{"formula": "Sr2RhNi3Bi4", "sg": "P-4m2", "xc": "ML-r²SCAN+rVV10", "ε2^inter(0.5 eV)": 68}
{"formula": "cubic ScMgNiPt", "sg": "F4̄3m", "xc": "ML-r2SCAN", "ε2^inter(0.5 eV)": 73}
{"formula": "tetragonal Sr₂Ga₄As₃", "sg": "I4̄m2", "xc": "ML-r2SCAN", "ε2^inter(0.5 eV)": 15.8}
{"formula": "Ca2Ir5Pt5", "sg": "Pmmm", "xc": "ML-r2SCAN", "ε2^inter(0.5 eV)": 100}
{"formula": "tetragonal La₂Pt₄Sc₃", "sg": "P4/mmm", "xc": "ML-r2SCAN", "ε2^inter(0.5 eV)": 79}
{"formula": "orthorhombic Co₃ZnGa₃", "sg": "Pnma", "xc": "ML-r2SCAN", "ε2^inter(0.5 eV)": 54}
{"formula": "monoclinic F₃Ga₄Ge₄", "sg": "C2/m", "xc": "ML-r2SCAN", "ε2^inter(0.5 eV)": 6.7}
{"formula": "monoclinic CrNi₅Ir₆", "sg": "C2/m", "xc": "ML-r2SCAN", "ε2^inter(0.5 eV)": 191}
{"formula": "orthorhombic MgGeSi₃", "sg": "Cmmm", "xc": "ML-r2SCAN", "ε2^inter(0.5 eV)": 7.4}
{"formula": "trigonal CaMgRh₂Ga₂", "sg": "P3̄m1", "xc": "ML-r2SCAN", "ε2^inter(0.5 eV)": 38.6}
{"formula": "hexagonal MgGa₅", "sg": "P6/mmm", "xc": "ML-r2SCAN", "ε2^inter(0.5 eV)": 169}
{"formula": "monoclinic Sr₂Zn₃In", "sg": "Cm", "xc": "ML-r2SCAN", "ε2^inter(0.5 eV)": 57}
{"formula": "MgMn4Co5", "sg": "P4/mmm", "xc": "ML-r2SCAN", "ε2^inter(0.5 eV)": 68}
{"formula": "triclinic Sn₇Ge₃", "sg": "P1̄", "xc": "ML-r2SCAN", "ε2^inter(0.5 eV)": 8.4}
{"formula": "Hf4TiRh5", "sg": "P4/mmm", "xc": "ML-r2SCAN", "ε2^inter(0.5 eV)": 68}
{"formula": "orthorhombic BaPt₂", "sg": "Imma", "xc": "ML-r2SCAN", "ε2^inter(0.5 eV)": 23.6}
{"formula": "monoclinic Ti₄LaSi₄", "sg": "C2/m", "xc": "ML-r2SCAN", "ε2^inter(0.5 eV)": 52}
{"formula": "monoclinic Ba₂Er₈Te₉Rh₃", "sg": "P2₁", "xc": "ML-r²SCAN+rVV10", "ε2^inter(0.5 eV)": 12.2}
{"formula": "Sr3Ga2P2Ru4", "sg": "C2/m", "xc": "ML-r2SCAN", "ε2^inter(0.5 eV)": 32.7}
{"formula": "tetragonal Pu₃S", "sg": "I4̄", "xc": "ML-r2SCAN", "ε2^inter(0.5 eV)": 70}
{"formula": "tetragonal Ca₂Pt₄Ti₃Sb", "sg": "P4̄m2", "xc": "ML-r2SCAN", "ε2^inter(0.5 eV)": 54}
{"formula": "Br3Co4B4N3", "sg": "Imm2", "xc": "ML-r2SCAN", "ε2^inter(0.5 eV)": 7.2}
{"formula": "Pt3AgAs8", "sg": "R-3", "xc": "ML-r2SCAN", "ε2^inter(0.5 eV)": 11.4}
{"formula": "Ni8AgSi2", "sg": "I4/mmm", "xc": "ML-r2SCAN", "ε2^inter(0.5 eV)": 96}
{"formula": "tetragonal HoHfGe", "sg": "P4₁22", "xc": "ML-r2SCAN", "ε2^inter(0.5 eV)": 40.7}
{"formula": "monoclinic CaZn₂CuNiAs₂Pd", "sg": "Pm", "xc": "ML-r2SCAN", "ε2^inter(0.5 eV)": 42.1}
{"formula": "hexagonal V₂IrAl₃", "sg": "P6₃/mmc", "xc": "ML-r2SCAN", "ε2^inter(0.5 eV)": 48}
{"formula": "Ta2Co2Pd", "sg": "P4/mbm", "xc": "ML-r2SCAN", "ε2^inter(0.5 eV)": 62}
{"formula": "tetragonal Mg₇BiSb₂O₂", "sg": "P4̄m2", "xc": "ML-r²SCAN+rVV10", "ε2^inter(0.5 eV)": 12.9}
{"formula": "TaY6Ge", "sg": "R-3m", "xc": "ML-r2SCAN", "ε2^inter(0.5 eV)": 51}
{"formula": "rhombohedral PdSb₈Rh₆", "sg": "R3̄", "xc": "ML-r2SCAN", "ε2^inter(0.5 eV)": 39.7}
{"formula": "hexagonal Mg₃IrPd₂Sn₃", "sg": "P6̄2m", "xc": "ML-r2SCAN", "ε2^inter(0.5 eV)": 71}